Estimated by a model fitted to DFT

* trigonal AlPO₄(0001) grown on trigonal GaPO₄(0001): surrogate r2SCAN+rVV10 ideal work of separation (W_sep) 3.77 J/m^2
* body-centered tetragonal In(101) grown on stannite Ag₂ZnSnS₄(103): surrogate r2SCAN+rVV10 (remark: this method failed a lab check: work of separation) ideal work of separation (W_sep) 0.93 J/m^2
* tetragonal Nb₅Te₄(110) grown on C15 HfMo₂(110): surrogate r2SCAN+rVV10 ideal work of separation (W_sep) 2.41 J/m^2
* tetragonal MgF₂(101) grown on olivine-type BeAl₂O₄(100): surrogate r2SCAN+rVV10 ideal work of separation (W_sep) 1.62 J/m^2
* Im-3m Cr(100) on P4/mmm NbRu(101): surrogate r2SCAN+rVV10 ideal work of separation (W_sep) 3.67 J/m^2
* bcc K(111) grown on B2 TbMg(100): surrogate r2SCAN+rVV10 ideal work of separation (W_sep) 0.76 J/m^2
* Fm-3m Rh(111) on Fm-3m BaS(100): surrogate r2SCAN+rVV10 (remark: this method failed a lab check: work of separation) ideal work of separation (W_sep) 1.38 J/m^2
* hexagonal MgTe(101̄0) grown on monoclinic Ga₄GeO₈(201̄): surrogate r2SCAN+rVV10 ideal work of separation (W_sep) 0.84 J/m^2